# ML estimates for possibly hypothetical materials (not first-principles results)

| compound | space group | method | remark | maximum zone-center phonon frequency (no LO-TO splitting) [cm-1] |
|---|---|---|---|---|
| CaCuO2 | P-421m | ML-r²SCAN+U | without LO-TO splitting | 595 |
| cubic Ag1 Ba2 O6 Te1 | Fm$\bar{3}$m | ML-r2SCAN | without LO-TO splitting | 661 |
| triclinic Ag1 O2 Sc1 | P$\bar{1}$ | ML-r2SCAN | without LO-TO splitting | 626 |
| tetragonal N2 Sr1 Ti1 | P4/nmm | ML-r2SCAN | without LO-TO splitting | 808 |
| rhombohedral Al3 B3 In2 Sb8 | R32 | ML-r²SCAN+rVV10 | without LO-TO splitting | 639 |
| AgPtSe2 | P-3 | ML-r²SCAN+rVV10 | without LO-TO splitting | 229 |
| brownmillerite Ca$_{2}$FeGaO$_{5}$ | - | ML-r²SCAN+U | without LO-TO splitting | 752 |
| cubic As1 B4 P3 | P$\bar{4}$3m | ML-r²SCAN+rVV10 | without LO-TO splitting | 790 |
| monoclinic Bi1 Ge1 Rb1 S4 | P2$_{1}$/c | ML-r²SCAN+rVV10 | without LO-TO splitting | 412 |
| AgCS4 | P21/c | ML-PBEsol+U | without LO-TO splitting | 967 |
| triclinic La1 Lu1 O6 Sr1 Zr1 | P1 | ML-r2SCAN | without LO-TO splitting | 710 |
| triclinic Hf3 O14 Sr2 W3 | P$\bar{1}$ | ML-r²SCAN+U | without LO-TO splitting | 808 |